formula & space group & system & method & remark & result \\
\hline
SrSi on AlN(000$\bar{1}$) & - & - & ML-r2SCAN with HSE06 band edges & this method failed a lab check & hole injection barrier 2.5 eV \\
Pd$_2$Fe$_3$Cr$_6$Li & I4/mmm & - & ML-r2SCAN & - & density of states at the Fermi level 0.60 per eV per atom \\
AlAu$_3$ & P6$_3$/mmc & - & ML-r2SCAN & - & lowest bare plasma energy over all polarisations 7.2 eV \\
MoSc$_6$O$_{12}$ & R$\bar{3}$ & temperature: 300 K & ML-r2SCAN & - & isochoric heat capacity Cv 2.8 MJ/(m³ K) \\
Hg$_4$SiO$_4$ & C2/c & - & ML-r2SCAN+rVV10 and r2SCAN & - & mean energy of the longitudinal polar phonons 35 meV \\
RhRuNbTa & I$\bar{4}$m2 & - & ML-r2SCAN & - & spectral width of the hyperbolic regime 0.00 eV \\
GaGeSO$_6$ & P4$_2$nm & temperature: 300 K & ML-r2SCAN+U & - & heat-capacity-weighted relative anharmonic linewidth (% of phonon frequency) 1.8 \\
GaCu$_2$Nb & P4/mmm & - & ML-r2SCAN & - & universal anisotropy factor A$_U$ 1.3 \\
Zn$_3$TeSe$_2$ & Cc & - & ML-r2SCAN+rVV10 & - & vibrational Helmholtz energy A$_{vib}$ at 1000 K -436 meV/atom \\
PdTl$_2$As$_2$Se$_5$ & P$\bar{1}$ & - & ML-r2SCAN+rVV10 & - & mean atomic volume 27 Å^3/atom \\
zinc gallium magnesium oxide glass (Zn$_{0.51}$Ga$_{0.36}$Mg$_{0.13}$O$_{1.18}$) & - & - & ML-r2SCAN with HSE06's shift & a learned potential made the glass; this method failed a lab check & real part of the refractive index at 633 nm 1.92 \\
NiSr$_2$TeO$_6$ & P$\bar{1}$ & - & ML-r2SCAN & - & mean acoustic wave velocity 3.2 km/s \\
Ga$_3$InMg$_2$O$_8$ & R$\bar{3}$m & - & ML-r2SCAN & - & electron density-of-states effective mass 0.3 m_e \\
GaFe$_8$NbTa$_2$ & P3m1 & - & ML-r2SCAN & - & unscreened Drude plasma energy 2.3 eV \\
Nb$_2$Sr$_4$O$_9$ & P6$_3$/m & I-for-O substitution, in the growth environment that most promotes this defect & ML-r2SCAN with HSE06 band edges & further charges may be stable & defect formation energy at the valence band maximum (q = -1) 6.6 eV \\
amorphous Al52La48 oxide & - & - & ML-r2SCAN with HSE06's shift & a learned potential made the glass; this method failed a lab check & real part of the refractive index at 633 nm 1.88 \\